Machine-learning estimates, not calculations

- cubic Mo(100) on a cubic LaSb(100) substrate: ML-predicted r²SCAN+rVV10 work of separation 3.02 J/m²
- orthorhombic RuB2(110) on a tetragonal BaNb7O9(001) substrate: ML-predicted r²SCAN+rVV10 work of separation 1.36 J/m²
- rhombohedral BaTiF6(10-10) on a rhombohedral IrF3(10-14) substrate: ML-predicted r²SCAN+rVV10 work of separation 1.12 J/m²
- Pb(111)/TaN(001) (rock salt structure) interface: ML-predicted r²SCAN+rVV10 (remark: this method has passed no lab check, and failed one on pairs that react) work of separation 1.17 J/m²
- rhombohedral HgIn(10-14) on a trigonal ThCu2P2(10-11) substrate: ML-predicted r²SCAN+rVV10 (remark: this method failed a lab check: work of separation) work of separation 0.91 J/m²
- cubic HfW2(100) on a rhombohedral Ni3S2(10-11) substrate: ML-predicted r²SCAN+rVV10 work of separation 3.78 J/m²
- TiAl(101)/LiTaO3(10−10) (lithium niobate structure) interface: ML-predicted r²SCAN+rVV10 (remark: this method failed a lab check: a work of adhesion's change between two substrates) work of separation 2.04 J/m²
- Pt(111)/Si-terminated Mo5Si3(110) (W5Si3 structure) interface: ML-predicted r²SCAN+rVV10 (remark: this method has passed no lab check, and failed one on pairs that react) work of separation 4.3 J/m²
- rhombohedral CsICl2(11-20) on an orthorhombic V2MoO8(010) substrate: ML-predicted r²SCAN+rVV10 work of separation 0.4 J/m²
- tetragonal In(001) on a cubic VTc(110) substrate: ML-predicted r²SCAN+rVV10 work of separation 2.91 J/m²
- Fm-3m Ir(100) on I4/m Ba2CaWO6(110): ML-predicted r²SCAN+rVV10 (remark: this method failed a lab check: work of separation) work of separation 1.77 J/m²
- Pm-3m LaZn(111) on Pm-3m SrTiO3(100): ML-predicted r²SCAN+rVV10 (remark: this method failed a lab check: work of separation) work of separation 2.41 J/m²
- C2/m Nb2Se(100) on Pnma Ca3SiO(100): ML-predicted r²SCAN+rVV10 (remark: this method failed a lab check: work of separation) work of separation 1.12 J/m²
- cubic Mo(110) on a cubic BaSe(100) substrate: ML-predicted r²SCAN+rVV10 (remark: this method failed a lab check: work of separation) work of separation 1.17 J/m²
- TiSi2(010) (Cmcm) on a tetragonal Cu2ZnGeSe4(103) substrate: ML-predicted r²SCAN+rVV10 (remark: this method failed a lab check: work of separation) work of separation 1.71 J/m²
- P-4m2 InGaP2(112) [zincblende (110)] on F-43m InP(110): ML-predicted r²SCAN+rVV10 work of separation 1.72 J/m²